Estimated by a model fitted to DFT

m-HfO2, complex of silicon on the hafnium site and sodium on the hafnium site (Si_Hf–Na_Hf) | surrogate HSE06 | binding energy of the complex for Na_Hf^• + Si_Hf^× ⇌ (Na_Hf-Si_Hf)^• (positive = bound) 1.44 eV
theta-Al2O3 (C2/m), complex of a lithium interstitial and magnesium on the aluminum site (Li_i–Mg_Al) | estimated HSE06 | binding energy of the complex for neutral defects (positive = bound) 6.73 eV
4H-SiC, complex of tin on the carbon site and boron on the silicon site (Sn_C–B_Si) | surrogate HSE06 (remark: shallow levels aren't counted) | acceptor ionization energy (0/-) 1.56 eV
monoclinic InGaZnO4 (P2/m), complex of a zinc-on-oxygen antisite defect and arsenic on the oxygen site (Zn_O–As_O), atomically ordered alloy | ML-HSE06 (remark: shallow levels aren't counted) | (4+/3+) CTL above the VBM 0.67 eV
C (Fd-3m), interstitial Cu next to interstitial O | ML-HSE06 | binding energy of the complex for Cu_i^• + O_i^× ⇌ (Cu_i-O_i)^• (positive = bound) 1.04 eV
rutile TiO2, complex of a nitrogen interstitial and a copper interstitial (N_i–Cu_i) | ML-estimated HSE06 | binding energy of the complex for Cu_i^•• + N_i^• ⇌ (Cu_i-N_i)^••• (positive = bound) 0.25 eV
w-AlN, complex of oxygen on the nitrogen site and iron on the aluminum site (O_N–Fe_Al) | ML-predicted HSE06 (remark: shallow levels aren't counted) | (0/2-) CTL above the VBM 5.42 eV
wurtzite ZnO (P63mc), complex of a fluorine interstitial and a carbon interstitial (F_i–C_i) | ML-HSE06 (remark: shallow levels aren't counted) | acceptor ionization energy (0/-) 2.41 eV
h-BN, complex of an oxygen interstitial and potassium on the boron site (O_i–K_B) | ML-predicted HSE06 | binding energy of the complex for K_B′ + O_i^× ⇌ (K_B-O_i)′ (positive = bound) 2.45 eV
cubic BAs (F-43m), complex of strontium on the boron site and molybdenum on the boron site (Sr_B–Mo_B) | surrogate HSE06 | binding energy of the complex for Mo_B^× + Sr_B′ ⇌ (Mo_B-Sr_B)′ (positive = bound) 0.23 eV
cubic GaAs (F-43m), diffusion of interstitial vanadium, zinc-blende, charge state +3 | ML-estimated r2SCAN | migration barrier 1.3 eV
bixbyite In2O3 (Ia-3), Se on O's site next to interstitial O | ML-estimated HSE06 (remark: shallow levels aren't counted) | (2+/0) CTL above the VBM 1.84 eV
ZrO2 (P42/nmc), Ti migration by the interstitial mechanism, tetragonal, charge +3 | estimated r2SCAN | migration barrier 2.2 eV
diamond cubic Si, complex of a cobalt interstitial and a substitutional silver impurity (Co_i–Ag_Si) | ML-estimated HSE06 | binding energy of the complex for Ag_Si′ + Co_i^× ⇌ (Ag_Si-Co_i)′ (positive = bound) 1.39 eV
CuAu-type InGaAs2, complex of an indium vacancy defect and germanium on the indium site (Vac_In–Ge_In), atomically ordered alloy | ML-HSE06 | binding energy of the complex for Ge_In^• + Vac_In′ ⇌ (Ge_In-Vac_In)^× (positive = bound) 0.37 eV
alpha-quartz SiO2 (P3221), Nb on Si's site next to interstitial H | ML-predicted HSE06 (remark: shallow levels aren't counted) | (-/2-) CTL below the CBM 0.36 eV
beta-Ga2O3 (C2/m), C on O's site next to Nb on Ga's site | surrogate HSE06 | binding energy of the complex for C_O^× + Nb_Ga^× ⇌ (C_O-Nb_Ga)^× (positive = bound) 1.51 eV
tetragonal HfSiO4 (I41/amd), complex of an oxygen vacancy defect and gallium on the silicon site (Vac_O–Ga_Si) | ML-estimated HSE06 | binding energy of the complex for n-type limit, EF = Ec (positive = bound) -0.46 eV
antiferrodistortive SrTiO3, complex of scandium on the strontium site and boron on the strontium site (Sc_Sr–B_Sr) | ML-predicted HSE06 (remark: shallow levels aren't counted) | (3+/2+) CTL above the VBM 0.32 eV
sphalerite-type CdTe, complex of a nitrogen interstitial and iodine on the tellurium site (N_i–I_Te) | ML-predicted HSE06 (remark: shallow levels aren't counted) | (+/0) CTL above the VBM 0.21 eV
cubic Nb (Im-3m), migration of the Ga_Nb–Vac_Nb pair, bcc | estimated r2SCAN | migration barrier 1.02 eV
hexagonal BeO (P63mc), migration of the F_O–Vac_O pair, wurtzite, charge state -1 | estimated r2SCAN | migration barrier 5.18 eV
monoclinic HfZrO4 (Pc), complex of silicon on the hafnium site and silver on the hafnium site (Si_Hf–Ag_Hf), atomically ordered alloy | ML-estimated HSE06 | binding energy of the complex for Ag_Hf^× + Si_Hf^• ⇌ (Ag_Hf-Si_Hf)^• (positive = bound) 0.81 eV
wurtzite GaN (P63mc), C on Ga's site next to Hf on Ga's site | estimated HSE06 | binding energy of the complex for C_Ga^• + Hf_Ga^• ⇌ (C_Ga-Hf_Ga)^•• (positive = bound) 0.04 eV
2H-MoS2, complex of a sulfur vacancy defect and aluminum on the molybdenum site (Vac_S–Al_Mo) | ML-estimated HSE06 | binding energy of the complex for p-type limit, EF = Ev (positive = bound) 0.59 eV
cubic Ge (Fd-3m), migration of the Si_Ge–Vac_Ge pair, diamond-cubic, charge state -2 | surrogate HSE06 | migration barrier 1.25 eV
LaAlO3 (R-3c), Be migration by the interstitial mechanism, rhombohedral, charge +2 | estimated HSE06 | migration barrier 1.41 eV
β-Si3N4, complex of a nitrogen vacancy defect and hafnium on the silicon site (Vac_N–Hf_Si) | ML-HSE06 (remark: shallow levels aren't counted) | (0/-) CTL below the CBM 3.03 eV
2H-WS2 (P63/mmc), complex of a tungsten vacancy defect and phosphorus on the sulfur site (Vac_W–P_S) | ML-predicted HSE06 (remark: shallow levels aren't counted) | (2-/3-) CTL above the VBM 1.42 eV
ZrSiO4 (I41/amd), interstitial Be next to interstitial Co | estimated HSE06 | binding energy of the complex for neutral defects (positive = bound) 0.66 eV
sphalerite ZnSe, complex of zirconium on the zinc site and silicon on the zinc site (Zr_Zn–Si_Zn) | ML-predicted HSE06 (remark: shallow levels aren't counted) | (4+/2+) CTL above the VBM 1.1 eV